# ML estimates for possibly hypothetical materials

PdLa2O5 (Pmn21) by ML-r2SCAN meta-GGA => estimated bandgap 0.8 eV
Cs2Li2NpSe4 (C2/m) by ML-HSE06 hybrid DFT => estimated bandgap 2.2 eV
Ho/ZnSe(001) Schottky junction by ML-r2SCAN meta-GGA => interfacial energy per unit area (γ_int) -3.2 J/m^2
Si5SSe4 (Immm) by ML-r2SCAN meta-GGA => room-temperature resistivity 52 μΩ cm
CaYHf2O4 (R-3m), (10-14) surface by ML-r2SCAN meta-GGA => γ_surf 1.1 J/m^2
In0.375Ga0.625As0.3125P0.6875/In0.3125Ga0.6875P on GaAs(001) by ML-HSE06 with spin–orbit coupling (remark: this method failed a lab check) => conduction band step from In0.375Ga0.625As0.3125P0.6875 to In0.3125Ga0.6875P 0.2 eV
Sr2PbHfO6 (Fm-3m) by ML-HSE06 hybrid DFT => estimated bandgap 4.0 eV
NiSb/AlGaN2(000-1) Schottky junction by ML-r²SCAN with HSE06 band edges (remark: this method failed a lab check) => ΦBn 2.2 eV
La2Gd2Cu2MnO10(110) surface (P21/c) by ML-r²SCAN+U+rVV10 => ionisation energy 5.1 eV
1L-SnS2/Pd(111) interface by ML-r²SCAN+rVV10 => work per unit area to rigidly separate the interface 1.8 J/m^2
PdSn4/BeTe(110) Schottky junction by ML-r2SCAN meta-GGA => interfacial energy per unit area (γ_int) 0.6 J/m^2
LaPtSb (P63/mmc) by ML-r²SCAN+rVV10 => plasma energy 1.7 eV